| Crystal | Symmetry | Case | Method | Specific surface energy [J/m²] |
|---|---|---|---|---|
| Zr4W3Mo3Re2 | P-6m2 | (21-31) surface | ML-r²SCAN | 3.1 |
| Ag13Co3 | Pm-3m | (221) surface | ML-r²SCAN | 1.1 |